- Nb2Pd9Sb(100) surface in P4/mmm, #123: ML-PBEsol electron work function 4.7 eV
- Ge3N2(11-20) surface in R-3c, #167: ML-r2SCAN electron work function 4.6 eV
- Hf2Tl2N(10-10) surface in P63/mmc, #194: ML-r2SCAN electron work function 3.9 eV
- MgAg3(10-17) surface in R-3m, #166: ML-r2SCAN+rVV10 electron work function 4.2 eV